Formula, Theory, Remark, Result
InSe(0001) [P-6m2] covered by Ta2C(10-10), ML-r2SCAN+rVV10, this method failed a lab check, work of separation 2.27 J/m²
R-3m Bi2Te3(0001) on P-6m2 InSe(0001), ML-r2SCAN+rVV10 with HSE06 band edges, -, valence offset (film less substrate) 0.23 eV